A fitted model's guesses for real and hypothetical materials.

| crystal | space group | theory | predicted band gap [eV] |
|---|---|---|---|
| Na2Ge7As6 | P21/m | ML-HSE06 | 0.9 |
| K₂LiBiCl₆ | P2₁/m, #11 | ML-HSE06 | 4.5 |
| SrPdTeO6 | P-31c | ML-DD-r2SCANH with spin-orbit coupling | 4.5 |
| ZnIn₄As₄S | R3m, #160 | ML-HSE06 | 0.5 |
| Zn₄GeAs₂S₃ | I4̄m2, #119 | ML-GW (G0W0 from r2SCAN) | 1.5 |
| Sr₄NiLiO₈ | Cmmm, #65 | ML-HSE06 | 1.4 |
| Ba2Ge3O6(TeO3)2 | P-1 | ML-HSE06 | 4.7 |
| NOF | P2₁/c, #14 | ML-HSE06 | 4.6 |
| HgPt₂S₃ | R3̄, #148 | ML-HSE06 | 0.9 |
| ReTeCl | C2/m, #12 | ML-GW (G0W0 from r2SCAN) | 1.6 |
| Hf₃Zn₂Ni₄F₂₄ | P4̄3n, #218 | ML-HSE06 | 6.5 |
| Ra₂CuHgO₄ | P4/mmm, #123 | ML-HSE06 | 2.0 |
| CaPb(GaO₃)₂ | R3̄, #148 | ML-HSE06 | 3.4 |
| Pb₃GeSe₄ | Pmm2, #25 | ML-HSE06 | 0.7 |
| Ca₃NiMoO₆ | R3̄c, #167 | ML-GW (G0W0 from r2SCAN) | 1.4 |
| Bi₁₅PdV₁₆O₆₄ | Imm2, #44 | ML-HSE06 | 2.2 |